{"formula": "MnTi4W3", "sg": "P4/mmm, tetragonal", "xc": "ML-r2SCAN meta-GGA", "unscreened plasma energy of free electrons [eV]": 5.05}
{"formula": "CuPd9Sn2", "sg": "P4/mmm, tetragonal", "xc": "ML-r2SCAN meta-GGA", "unscreened plasma energy of free electrons [eV]": 3.62}
{"formula": "Mg2Rh3Sn2", "sg": "R-3m, rhombohedral", "xc": "ML-r2SCAN meta-GGA", "unscreened plasma energy of free electrons [eV]": 4.89}
{"formula": "Ca3Pt2Rh4Ti3", "sg": "Ia-3, cubic", "xc": "ML-r2SCAN meta-GGA", "unscreened plasma energy of free electrons [eV]": 2.61}
{"formula": "Ag2LaO", "sg": "P6_3/mmc, hexagonal", "xc": "ML-r2SCAN meta-GGA", "unscreened plasma energy of free electrons [eV]": 3.64}
{"formula": "La4As3Se", "sg": "I4/mmm", "xc": "ML-r2SCAN+rVV10", "unscreened plasma energy of free electrons [eV]": 3.30}
{"formula": "Au2BaCaCo", "sg": "P2_1/m, monoclinic", "xc": "ML-r2SCAN meta-GGA", "unscreened plasma energy of free electrons [eV]": 2.54}
{"formula": "Ca3PtSi3", "sg": "C2/m, monoclinic", "xc": "ML-r2SCAN meta-GGA", "unscreened plasma energy of free electrons [eV]": 2.96}